| compound | functional | remark | ΔE_form [eV/atom] |
|---|---|---|---|
| melt-quenched amorphous Bi–Ga–Si–S (34 at.% Bi, 27 at.% Ga, 10 at.% Si and 29 at.% S) | ML-r2SCAN+rVV10 | a learned potential made the glass | -0.29 |
| melt-quenched amorphous Si0.61P0.39Ox | ML-r2SCAN+rVV10 | a learned potential made the glass | -2.67 |